Task: estimate the ML-r2SCAN result for a (130) slab of rhenium ruthenium boride (Re2RuB6) (Cmcm).
Answer: work function 4.94 eV

Q: What does ML-r2SCAN give for calcium manganese oxide (CaMn3O6) (P1)?
A: The predicted energy gap is 0.67 eV.

Q: What does ML-r2SCAN give for CrAu6Ga intermetallic (I4/mcm)?
A: The plasma energy is 5.02 eV.

Q: What does an ML model of a dielectric-dependent hybrid + spin-orbit coupling give for the K0.5Ag0.5Ta0.5Nb0.5O3/SrSn0.75Ti0.25O3 heterojunction on NdScO3(001) (remark: this method failed a lab check)?
A: The conduction band offset Ec(SrSn0.75Ti0.25O3) − Ec(K0.5Ag0.5Ta0.5Nb0.5O3) is 1.44 eV.

Task: estimate the ML model of a dielectric-dependent hybrid + spin-orbit coupling result for the BiAl0.75Lu0.25O3/Ba0.5Pb0.5Hf0.25Ti0.75O3 heterojunction on NdScO3(001) (remark: this method failed a lab check).
Answer: conduction band offset Ec(Ba0.5Pb0.5Hf0.25Ti0.75O3) − Ec(BiAl0.75Lu0.25O3) -0.32 eV

Q: What does ML-r2SCAN give for magnesium antimonate (MgSb2O6) (C2/m)?
A: The low-frequency dielectric constant is 9.8.

Q: What does ML-HSE06 + spin-orbit coupling give for the Al0.8125Ga0.1875As/AlAs heterojunction on AlAs(001) (remark: this method failed a lab check)?
A: The conduction band offset Ec(AlAs) − Ec(Al0.8125Ga0.1875As) is -0.10 eV.

Q: What does ML-r2SCAN give for Ta3Sn/a-ZrO2 (remark: a learned potential made the glass; this method failed a lab check)?
A: The WF_eff is 4.11 eV.

Task: estimate the ML-r2SCAN result for strontium magnesium fluoride (SrMgF4) (C2/c).
Answer: hole eff. mass 8.9 m_0

Q: What does ML-r2SCAN+rVV10 give for indium iridium phosphide (InIrP) (Immm)?
A: The elastic shear modulus is 52 GPa.

Task: estimate the ML-r2SCAN+rVV10 with HSE06 band edges result for the Pt(111)–YF3(111) (β-YF3 structure) interface.
Answer: ΦBn 5.29 eV

Task: estimate the ML-r2SCAN+rVV10 result for BaCaMnBi2 (Cmc21) (remark: without LO-TO splitting).
Answer: maximum zone-center phonon frequency (no LO-TO splitting) 211 cm^-1